Surrogate-model predictions for known or invented materials (not first-principles results)

| Compound | Functional | Remark | Ideal work of separation [J/m2] |
|---|---|---|---|
| P63/mmc InSe(0001) on P4/nmm WO3(001) | ML-r²SCAN+rVV10 | this method failed a lab check | 0.19 |
| film of orthorhombic PtF₄ (110) on orthorhombic Ca₂SiO₄ (100) | ML-r²SCAN+rVV10 | this method failed a lab check | 1.25 |
| P42/mnm CoGa3(100) on P-3m1 SrMg2N2(0001), fit 3 | ML-r²SCAN+rVV10 | this method failed a lab check | 1.51 |
| film of hexagonal Zr (0001) on orthorhombic CrSBr (001) | ML-r²SCAN+rVV10 | this method failed a lab check | 1.61 |